| Crystal | Theory | Remark | Hole barrier [eV] |
|---|---|---|---|
| P6_3/mcm Ti5Si3(0001)/Pnnm Bi2O2S(110) interface, coincidence cell 2 | ML-r2SCAN+rVV10 with HSE06 band edges | this method failed a lab check | 1.77 |
| Pmmn Cu3Sn(001) on P42/mnm TiO2(100) | ML-r2SCAN+rVV10 with HSE06 band edges | this method failed a lab check | 2.96 |
| Cmcm YGe(001)/P6_3mc InN(0001)B interface, coincidence cell 3 | ML-r2SCAN+rVV10 with HSE06 band edges | this method failed a lab check | 1.52 |
| Fm-3m Co2FeAl(111)/C2/c CaGa4O7(110) interface | ML-r2SCAN+rVV10 with HSE06 band edges | this method failed a lab check | 3.74 |